Q: What does ML-r2SCAN with HSE06 band edges give for As on Se's site in TlPt2Se3 (P-3m1) (in the growth that favours it most) (remark: further charges may be stable)?
A: The formation energy for E_F in the middle of the band gap is 0.53 eV.

Q: What does ML-r2SCAN+rVV10 with HSE06 band edges give for an orthorhombic IrSi(101) contact to hexagonal MgMoN₂(101̄2) (remark: this method failed a lab check)?
A: The n-type SBH is 1.18 eV.

Task: estimate the ML-r²SCAN result for RhTaO₄ (#109) (remark: without LO-TO splitting).
Answer: highest-frequency Γ mode without LO–TO splitting 837 1/cm

Q: What does ML-r²SCAN give for I-Cu₂WSe₄(102) surface?
A: The surface energy γ is 0.36 J/m².